Crystal & Symmetry & Case & Theory & Result \\
\hline
SrCaSn(1 0 1) & Pnma & - & ML-RPBE & N adsorption energy (RPBE) -0.22 eV \\
Ca₂Co₂Br(0001) & P6₃/mmc & - & ML-RPBE & S adsorption energy (RPBE) -1.45 eV \\
Sc2BC2 & I4/mmm & (110) surface & ML-RPBE & S adsorption energy (RPBE) -1.81 eV \\
SmScHgTl(1 0 0) & F4̄3m & - & ML-RPBE & O adsorption energy (RPBE) -2.76 eV \\
Cs₄Ta₇Se₁₄(213̄0) & P6₃/m & - & an ML model of the study of adsorption in HSE06+D4 (starting from r²SCAN's structures) & C adsorption energy (HSE06+D4) 2.82 eV \\
CuBe₂BS₄(0 0 1) & I4̄2m & - & an ML model of the study of adsorption in HSE06 (starting from r²SCAN's structures) & hydrogen adsorption energy calculated with the HSE06 hybrid functional 0.90 eV \\
Ir6Pt2B8ICl2 & P-1 & (001) surface & an ML model of the study of adsorption in HSE06 (starting from r²SCAN's structures) & sulfur adsorption energy calculated with the HSE06 hybrid functional 0.03 eV \\
K₃TcN₃(0 0 1) & P2₁/c & - & an ML model of the study of adsorption in HSE06+D4 (starting from r²SCAN+rVV10's structures) & O adsorption energy (HSE06+D4) 0.38 eV \\
α-Cr(1 1 0) & - & - & ML-r2SCAN meta-GGA & E_ads(F) from r2SCAN -1.79 eV \\
W7Si3 & P4/nmm & (001) surface & ML-RPBE & RPBE Ead(OH) -0.55 eV \\
Sr₂RhAs(0 0 1) & Amm2 & - & ML-r2SCAN meta-GGA & r2SCAN-calculated adsorption energy E_ads for NH₃ -0.74 eV \\
Cu7Cd4As & Pnnm & (110) surface & ML-RPBE & N adsorption energy (RPBE) 1.45 eV \\
MgVSiO₅(1 0 1̄) & Cc & - & an ML model of the study of adsorption in HSE06+D4 (starting from r²SCAN's structures) & S adsorption energy (HSE06+D4) -0.09 eV \\
AlHfVO₆(1 0 0) & Pc & - & ML-r2SCAN meta-GGA & r2SCAN-calculated adsorption energy E_ads for CO -0.74 eV \\
AgCu(0 0 1) & P4/nmm & - & ML-r2SCAN meta-GGA & r2SCAN-calculated adsorption energy E_ads for OOH 3.71 eV \\
InMo₆Se₄S₄(1 1̄ 0) & P1 & - & ML-r2SCAN meta-GGA & r2SCAN-calculated adsorption energy E_ads for H₂O -0.84 eV \\
Ba₁₃Ga₂(0 1 0) & P1̄ & - & an ML model of the study of adsorption in HSE06+D4 (starting from r²SCAN's structures) & F adsorption energy (HSE06+D4) -3.13 eV \\
HfOsSi(0 1 0) & Ima2 & - & ML-RPBE & H adsorption energy (RPBE) -0.94 eV \\
CaPd₄Ge₂(2 1 1) & P4₂/mnm & - & ML-RPBE & H adsorption energy (RPBE) -0.27 eV \\
Ir₄Zn₁₁Rh(1 0 1) & P4̄2m & - & ML-RPBE & C adsorption energy (RPBE) 2.75 eV \\
Ba₆As₂O(0 1 2) & P2₁/c & - & ML-RPBE & RPBE Ead(OOH) 1.18 eV \\
Ca₁₁Al₂Pd₈Se₈(1 1 2) & Pmmm & - & ML-r2SCAN meta-GGA & r2SCAN-calculated adsorption energy E_ads for H₂O -0.97 eV \\
ZrAl2 & P6222 & (10-11) surface & an ML model of the study of adsorption in HSE06 (starting from r²SCAN's structures) & OH adsorption energy (HSE06) -1.58 eV \\
K₁₂Ir₄O₁₇(0 0 1) & Pmm2 & - & an ML model of the study of adsorption in HSE06 (starting from r²SCAN's structures) & hydrogen adsorption energy calculated with the HSE06 hybrid functional -1.34 eV \\
VNi₃Pt₁₂(1 1 2) & P4/mmm & - & an ML model of the study of adsorption in HSE06 (starting from r²SCAN's structures) & nitrogen adsorption energy calculated with the HSE06 hybrid functional -0.51 eV \\
Nb2CTeSe & P3m1 & (11-21) surface & ML-r2SCAN meta-GGA & E_ads(F) from r2SCAN -1.38 eV \\
Sr₂In₃N₂(1 0 1) & P2₁/m & - & ML-r2SCAN meta-GGA & E_ads(H) from r2SCAN -0.71 eV \\
Ta₂Ti₃Nb₃Al₄C₄(0 1 0) & Pm & - & an ML model of the study of adsorption in HSE06 (starting from r²SCAN+rVV10's structures) & CO adsorption energy (HSE06) -2.37 eV \\
TiIrPd₆(1 1 2) & P4/mmm & - & ML-r2SCAN meta-GGA & E_ads(H) from r2SCAN -0.78 eV \\
AlSi₂PC₄(1 1 0) & Pmn2₁ & - & an ML model of the study of adsorption in HSE06+D4 (starting from r²SCAN's structures) & O adsorption energy (HSE06+D4) 0.40 eV \\
AgMg₂InSe₄(1 0 2) & I4̄2m & - & an ML model of the study of adsorption in HSE06+D4 (starting from r²SCAN+rVV10's structures) & E_ads of CO (HSE06+D4) -0.55 eV \\
Mg₃C₂Co(0001) & P3̄m1 & - & an ML model of the study of adsorption in HSE06 (starting from r²SCAN's structures) & chlorine adsorption energy calculated with the HSE06 hybrid functional -2.06 eV \\